At the ML-r²SCAN+rVV10 level, a film of hexagonal TiSe (10-10) on cubic Lu2Ti2O7 (100) (remark: this method failed a lab check) shows a work of separation W_sep of 1.14 J m⁻². According to ML-r²SCAN+rVV10, a film of TiSi2 (010) [Fddd] on tetragonal Ba2TiSi2O8 (100) (remark: this method failed a lab check) has a work of separation W_sep of 1.06 J m⁻². According to ML-r²SCAN+rVV10, Pm-3m SrMg(110) on I-42d CuInS2(101) (remark: this method failed a lab check) has a work of separation W_sep of 1.96 J m⁻². According to ML-r²SCAN+rVV10, Fm-3m Mg2Si(110) on C2/m Ga2O3(100) (remark: this method failed a lab check) has a work of separation W_sep of 0.85 J m⁻². According to ML-r²SCAN+rVV10, a film of trigonal Se (10-10) on tetragonal Cu2HgSiTe4 (001) (remark: this method failed a lab check) has a work of separation W_sep of 0.33 J m⁻². At the ML-r²SCAN+rVV10 level, a film of orthorhombic Si2N2O (110) on cubic GeTe (110) (remark: this method failed a lab check) shows a work of separation W_sep of 0.92 J m⁻². According to ML-r²SCAN+rVV10, a film of orthorhombic AlInN2 (110) [wurtzite (10-10)] on trigonal CaMg2Sb2 (0001) (remark: this method failed a lab check) has a work of separation W_sep of 1.63 J m⁻². At the ML-r²SCAN+rVV10 level, I4/mcm Ta2Ni(101) on P-3m1 HfS2(0001) (remark: this method failed a lab check) shows a work of separation W_sep of 1.96 J m⁻². According to ML-r²SCAN+rVV10, a film of orthorhombic TiSi (001) on hexagonal TaB2 (10-11) (remark: this method failed a lab check) has a work of separation W_sep of 2.74 J m⁻². According to ML-r²SCAN+rVV10, a film of cubic YPt3 (111) on orthorhombic SrCO3 (001), fit 2 (remark: this method failed a lab check) has a work of separation W_sep of 0.84 J m⁻². At the ML-r²SCAN+rVV10 level, a film of defect chalcopyrite ZnAl2Se4 (100) on orthorhombic CsS (011) (remark: this method failed a lab check) shows a work of separation W_sep of 0.19 J m⁻². According to ML-r²SCAN+rVV10, a film of cubic SrO (100) on cubic PbSe (100) (remark: this method failed a lab check) has a work of separation W_sep of 0.57 J m⁻².